Estimates for ideal, clean interfaces

formula  method  remark  W_sep [J/m2]
Pt3Sn(111) on Sc-ended ScB2(11−21) (aluminium diboride structure)  ML-predicted r2SCAN+rVV10  this method has passed no lab check, and failed one on pairs that react  3.42
rhombohedral MoS₂(0001) grown on cubic Rb₂S(111)  ML-predicted r2SCAN+rVV10  -  0.26
Pm-3m NiAl(110) on Ibam Ti6Ge5(011)  ML-predicted r2SCAN+rVV10  -  2.94
1T-PtTe₂(0001) grown on rhombohedral Al₂O₃(0001)  ML-predicted r2SCAN+rVV10  this method failed a lab check: work of separation  0.49
Hf(0001) on B-type pentoxide-type Ta₂O₅(110)  ML-predicted r2SCAN+rVV10  this method failed a lab check: a work of adhesion's change between two substrates  2.52
rhombohedral TlBiS₂(0001) grown on tetragonal Y₂Ge₂O₇(100)  ML-predicted r2SCAN+rVV10  -  0.5
Fm-3m LiI(111) on Fm-3m Rb2PtCl6(111)  ML-predicted r2SCAN+rVV10  -  0.43
cubic CaTe(100) grown on cubic BAs(100)  ML-predicted r2SCAN+rVV10  -  0.54
1T-PdTe₂(0001) grown on hexagonal Co(0001)  ML-predicted r2SCAN+rVV10  -  2
Tl(0001) on spinel-type MgGa₂O₄(001)  ML-predicted r2SCAN+rVV10  this method failed a lab check: a work of adhesion's change between two substrates  0.52
CaCu5-type ThIr₅(0001) grown on γ′-Cu₃Al(100)  ML-predicted r2SCAN+rVV10  -  4.6
Cmcm YGe3(001) on I-42d AgAlSe2(103)  ML-predicted r2SCAN+rVV10  this method failed a lab check: work of separation  1.05
cubic ScPdSb(110) grown on monoclinic As₂Se₃(010)  ML-predicted r2SCAN+rVV10  -  0.99
bcc Mo(100) grown on trigonal HfS₂(0001)  ML-predicted r2SCAN+rVV10  this method failed a lab check: work of separation  2.15
fcc Cu(110) grown on hexagonal Ti₃Se₄(11-20)  ML-predicted r2SCAN+rVV10  -  1.13
L12 ScRh₃(111) grown on cubic MgAg(100)  ML-predicted r2SCAN+rVV10  -  2.79